Surrogate-model predictions

crystal & method & work of separation [J/m²] \\
\hline
cubic TiRe(111) with a cubic SrMg(111) overlayer & estimated r²SCAN+rVV10 & 2.92 \\